Estimates, from a fitted model

For each compound: ML-estimated Debye temperature [K]; ML-estimated atomic volume [Å³]; ML-estimated thermal expansion coefficient [10⁻⁶/K]; ML-estimated bulk modulus [GPa]; ML-estimated modulus of rigidity [GPa]
YbMgCu3.96Pt0.04: 280 15.49 17.0 93 37
Ca2ScBO6: 563 11.88 9.0 129 55
Na6CeCuP4: 321 22.0 23.6 38.1 23
CsCd4P3: 210 25.6 21.6 34.3 19
LaAs12Os4Pt: 341 18.08 8.4 151 80
YTe13 (space group Fm-3c): 161 33.6 17.7 27.9 16
YbSmBr: 165 31.1 21.7 32.7 20
YMg2Rh: 269 21.0 14.9 67 26
Si2Pt: 361 15.51 9.8 171 70
Cr2.01Ga0.03S3: 412 16.69 10.8 78 49
Gd2InCo2 (space group P4/mbm): 239 20.8 12.4 71 34
Sr2Co3As2O2 (space group I4/mmm): 272 16.08 15.1 75 46
Bi2Cr2Zn: 182 22.0 15.3 51 23
NbGaPd2: 197 15.22 13.1 165 38
CsHCN (space group Pnma): 146 20.5 28.1 14.6 5.3
Fe0.98Bi0.02S4V2: 379 16.04 13.9 89 46
Sr4Ge3 (space group I-43d): 235 31.1 17.2 39.4 23
Sb3Sn: 189 29.4 14.9 41.3 19
CeSn6Pt6: 216 20.4 10.9 133 44
Zr3RbO: 284 21.0 11.7 90 45
GaAg2: 241 16.64 22.0 92 29
TbSb1.33Bi0.57Ni0.74: 233 23.1 13.3 83 38
Tb3Y3Cd9Sn13Rh4: 233 22.8 14.7 77 35
TbNi8Sn3 (space group C2/c): 299 14.37 13.0 145 53
YbRbCu4: 186 20.3 23.0 46.7 18
P4DyRh4: 384 14.96 10.1 173 90
Y4CdSe7: 225 27.0 9.4 63 24
W3B4 (space group Immm): 600 9.71 5.1 355 230
PrOs2.2Si0.8C: 319 15.68 7.3 204 90
Al2Cu7Ag: 318 12.91 16.3 130 46
Ti2P0.5Si0.5: 534 15.09 10.1 151 100
TbGaSb2: 239 25.2 13.4 71 32